At the ML-r2SCAN level, the (010) surface of SrRh2(P2O7)2 [P-1] (from the bulk band edges) shows an ionization potential (IP) of 5.55 eV.
At the ML-HSE06 level, a (01-12) slab of CdHgS2 [R3m, rhombohedral] (from the bulk band edges) shows an ionization potential (IP) of 6.32 eV.
According to ML-r2SCAN, the (100) surface of BaZnCuO3 [C2/m] (from the bulk band edges) has an ionization potential (IP) of 3.41 eV.
At the ML-HSE06 level, a (010) slab of BaTlF5 [Pmn21, orthorhombic] (from the bulk band edges) shows an ionization potential (IP) of 9.87 eV.
At the ML-HSE06 level, the (001) surface of TiBe3Ag6GeO16 [P42/nmc] (from the bulk band edges) shows an ionization potential (IP) of 7.90 eV.
At the ML-HSE06 level, a (0001) slab of HoCsS2 [R-3m, rhombohedral] (from the bulk band edges) (remark: 4f levels left out) shows an ionization potential (IP) of 2.12 eV.
According to ML-r2SCAN, a (010) slab of Si5Sn5O16 [Pm, monoclinic] (from the bulk band edges) has an ionization potential (IP) of 6.17 eV.
According to ML-r²SCAN+U, a (110) slab of lanthanum chromate(V) [C2/c, monoclinic] (from the bulk band edges) has an ionization potential (IP) of 3.78 eV.